Output of a DFT surrogate for possibly hypothetical materials (not simulated directly):

Ca2MgTeO6 [R-3m] by ML-r2SCAN, without spin-orbit coupling, over all directions => mean electron mass 0.50 m_e